# A fitted model's guesses

We ran ML-r²SCAN on monoclinic Mg2CdTe3 (Cc) and found that its vibrational free energy (600 K) is -206 meV/atom. We ran ML-r²SCAN on cubic Sc6Ni7Ga16 (Fm-3m) and found that its vibrational free energy (600 K) is -150 meV/atom.